Estimates from a network trained on simulations for real and hypothetical materials.

Calculations on Cu3NbO6 (space group I4/mmm) with ML-r2SCAN+U yield a site magnetic moment (max.) of 0.7 μ_B.